Estimates, from a fitted model

Columns: ML-estimated elastic constant C44 [GPa]; ML-estimated bulk modulus [GPa]; ML-estimated room-temperature thermal conductivity [W/(m K)]
Br8Li6Ni 12 25 0.9
Co2.7Rh0.3O4 90 200 7.6
Cu2GaMn 90 110 47
CdF3Li 26 69 2.6
CrTi 46 140 33
B10Ge4Mn29Nd3 100 140 4.9
Mg0.14Cd0.86O 46 140 4.6
Cd5Sc 37 65 44
Zr0.5Ta3.5C2.68 160 280 31
cubic ordered K0.5Na0.5Cl (space group Fm-3m) 9 21 3.8
K1.97Na0.03O 9 33 2.4
Ca3N4O9Si6 61 100 5.3
YNi2B2N 80 200 24
AlSb0.98N0.02 41 58 22
CaTlF3 22 49 1.4
platinum carbide (PtC) 75 230 25
CeSn12Pt9 38 120 17
VSi3Ge3 80 110 13
As10Ba3Ca6Ge3 25 45 1.1
cubic Mn2.43Fe0.188Ni0.282Sr0.12Ga1.98Si3O12 (space group Ia-3d) 80 170 3.7
Rb0.95K0.05CdF3 (space group Pm-3m) 20 57 2.9
NaC8 23 100 90
Ge0.29Sn0.71O2 90 220 36
Mg0.99Mn0.01O2H2 22 41 16